Rough figures, taken from calculations and perturbed at random.

As for a Σ19(331) grain boundary in Rh, second form, with O for its tight atom, the average segregation energy per defect with approximate r2SCAN (VASP, on a learned potential's structure, cutoff ev: 450, mesh ang: 32, semicore: True) comes out at about -1.5 eV.
The approximate r2SCAN+rVV10 with HSE06 band edges p-type SBH for an In(101)/AgCu₂PS₄(010) Schottky contact (remark: this method failed a lab check: a barrier's change between two metals on one substrate) is 1.59 eV.
Approximate hybrid DFT (HSE06) segregation energy from bulk InP for Sc substituting for Ga or In at the In₀.₅Ga₀.₅As/InP(001) interface (at a coverage of 1.43 × 10¹⁴ atoms cm⁻²): about -0.02 eV.
At the approximate hybrid DFT (HSE06) level, the E_bind (energy cost of separating the pair) for neutral pair from neutral constituents for a carbon–hydrogen defect pair (C(O)–Hᵢ) in baddeleyite (ZrO₂) is about 3.38 eV.
Note on an aluminum–magnesium defect pair (Al(Sc)–Mg(Sc)) in bixbyite Sc₂O₃: E_bind (energy cost of separating the pair) for Fermi level at the conduction band minimum with approximate hybrid DFT (HSE06) is about -0.38 eV.
For the E_bind (energy cost of separating the pair) for V(Ca)[2-] + V(Ca)[-] -> (V(Ca)-V(Ca))[3-] for a vacancy of Ca next to a vacancy of Ca in CaF2 (Fm-3m) (remark: v_Ca–v_Ca(-3) may not be converged), the approximate hybrid DFT (HSE06) value is about -0.1 eV.
The approximate r2SCAN with HSE06 band edges functional places the p-type SBH for a Zr₅Pb₃/GaN(0001̄) Schottky contact (remark: this method failed its lab check) at about 2.64 eV.
Based on approximate hybrid DFT (HSE06), the 3D migration barrier for interstitial nitrogen (Nᵢ) diffusion in corundum Al₂O₃ (+3 charge state) (remark: r2SCAN's barrier changed by +0.36 eV from the smaller supercell to the larger, so it may not be converged in the cell's size) is estimated at 3.1 eV.
For a system consisting of Pd5B2 on AlP(001) (remark: this method failed its lab check), the approximate r2SCAN with HSE06 band edges p-type SBH is about 1.29 eV.
As for the Ge/Si(110) heterojunction with Sn on an interfacial Ge or Si site (at a coverage of 1.59 × 10¹⁴ atoms cm⁻²), the impurity energy in bulk germanium relative to bulk silicon with approximate DFT (r2SCAN) comes out at -0.04 eV.
In approximate r2SCAN+rVV10 with HSE06 band edges, the conduction-band edge of AlInAs₂ above that of Cu₂HgSiTe₄ associated with the AlInAs₂(100) [zincblende (110)]/Cu₂HgSiTe₄(001) heterointerface is about 0.3 eV.
The predicted E_bind (energy cost of separating the pair) for O(N)[-] + P(Si)[+] -> (O(N)-P(Si))[0] for an oxygen–phosphorus defect pair (O(N)–P(Si)) in beta-Si₃N₄ (remark: the host may rearrange around O_N(-1)), using approximate DFT (r2SCAN), is about 3.2 eV.
For O on N's site next to P on N's site in wurtzite GaN (P63mc), the approximate hybrid DFT (HSE06) E_bind (energy cost of separating the pair) for neutral pair from neutral constituents is about 0.31 eV.
Applied to a chlorine–hydrogen defect pair (Cl(O)–Hᵢ) in cuprite Cu₂O, approximate hybrid DFT (HSE06) gives the (2+/+) double donor level below the conduction band as about 1.44 eV.
Going by approximate PBE0, the E_bind (energy cost of separating the pair) for V(Ga)[0] + Hᵢ[+] -> (V(Ga)-Hᵢ)[+] for a vacancy–hydrogen defect pair (V(Ga)–Hᵢ) in InGaZnO₄ (P2/m, atomically ordered alloy) (remark: the host may rearrange around v_Ga–H_i(+1); the host may rearrange around v_Ga(0); v_Ga can rearrange into a lower defect) should be about 1.7 eV.
Within the approximate r2SCAN (VASP, relaxed) approximation, the bulk-to-site segregation energy for B substituting for Si in plane 4 (site 8, 4 Si neighbors) at the a-Ti₀.₅₀Si₀.₅₀/Si interface, wide sample 7 takes the value about -0.53 eV.
